Neural-network predictions for real and hypothetical materials.

When tetragonal Ca2Ir3CuSn4 (space group P-4m2, tetragonal) is calculated with ML-DFT-r2SCAN, the ρλ product along the least favorable axis is 37.3 ×10⁻¹⁶ Ω m².
We ran ML-r2SCAN+rVV10 on K3Rb4Np4CuS12 (space group P-4) and found that its density-of-states mass m_d* for holes is 7.0 m0.